ML estimates (not calculations)

## Y2RuPt in P4/mmm, #123, (111) slab
ML-DFT (r2SCAN) results
work function: 3.5 eV

## LaScSe2S in Pnma, #62, (101) slab
ML-DFT (r2SCAN) results
surface formation energy: 0.6 J/m^2